Estimated by a model fitted to DFT

- monoclinic HfO$_2$ (space group P2$_1$/c, No. 14), defect pair of a hafnium-site vacancy and a sodium interstitial defect: ML-predicted HSE06 hybrid DFT association energy for V$_{\mathrm{Hf}}^{-}$ + Na$_{\mathrm{i}}^{+}$ → (V$_{\mathrm{Hf}}$-Na$_{\mathrm{i}}$)$^{0}$ (energy released on pairing) 2.39 eV